We used a machine-learned model to estimate what the named method would give for every value below; these are not calculations or measurements. Some random noise has been added.

For reference, the ML-predicted r2SCAN meta-GGA relaxed adhesion energy (work per area to split the interface, minimized over which surface keeps the impurity) for Ru(0001) on CrB-structured TaB(111) with 8.2 atoms/nm² of Cl trapped beneath the film (remark: not checked against measurements) is 0.3 J m⁻².
Modelling the Nb(110)/Zr-terminated orthorhombic perovskite-structured CaZrO3(010) stack with 5.5e14 N atoms per square centimetre between the layers (remark: not checked against measurements) with ML-predicted r2SCAN meta-GGA, one finds that the relaxed separation energy per unit area is about 1.3 J m⁻².
Turning to the Nb(110)/wurtzite-structured GaN(10-10) junction incorporating Mg at a dose of 1.1e15 cm^-2 (remark: not checked against measurements), the ML-predicted r2SCAN meta-GGA relaxed work of separation (impurity left on the energetically preferred surface) amounts to 1.72 J m⁻².
Property: binding energy Eb (neutral pair from neutral constituents, > 0 is attractive); system: the chromium–lanthanum complex (Cr_Ti–La_Ti) in rutile titanium(IV) oxide; ML-predicted HSE06 hybrid DFT value: 1.4 eV.
Using ML-predicted HSE06 hybrid DFT, we find that the complex binding energy for neutral defects (isolated defects minus complex) for the (Sr_Ge–Mo_Ge) defect complex in diamond-cubic Ge is about 1.7 eV.
In the ML-predicted HSE06 hybrid DFT description of Pd on Ge's site next to Ru on Si's site in zinc-blende SiGe (F-43m, an ordered alloy), the binding energy (positive if they attract) (between neutral defects) is 0.1 eV.
For reference, the ML-predicted r2SCAN meta-GGA interface segregation energy for the P_Ge substitutional defect at an interface site in the Be (hcp)/Ge(111) stack (remark: an idealized interface) is about -1.6 eV.
Entry for a single Zn interstitial at the boundary between Ge(111) and a film of PtGa2 (fluorite type) (remark: an idealized interface): ML-predicted r2SCAN meta-GGA segregation energy (energy change on moving the dopant from inside the semiconductor to its most stable interface site) = -1.8 eV.
Here the E$_{bind}$ for neutral pair from neutral constituents (energy released on pairing) for a Ba–Zn defect pair ($\mathrm{Ba_{Ga}}$–$\mathrm{Zn_{In}}$) in CuAu-I ordered In$_{0.5}$Ga$_{0.5}$As (alloy with ordered site occupancy) is given by ML-predicted HSE06 hybrid DFT as 0.41 eV.
Applied to the Cu_i defect at the boundary between Ge(110) and a film of V3Pd (relaxed from COD 1523039) (remark: an idealized interface), ML-predicted r2SCAN meta-GGA gives the solute segregation energy (energy with the dopant at its preferred interface site less that with it in the semiconductor) as about -1.7 eV.
ML-predicted HSE06 hybrid DFT | a nearest-neighbor Va_{Ca}–Y_{Ca} pair in fluorite CaF2 | pairing energy (> 0 is attractive) for neutral defects | 6.24 eV
In ML-predicted r2SCAN meta-GGA, the solute segregation energy (energy with the dopant at its preferred interface site less that with it in the semiconductor) associated with Sb substituting for Si in the interfacial region of Yb (fcc)/SiGe(100) (remark: an idealized interface) is -1.8 eV.
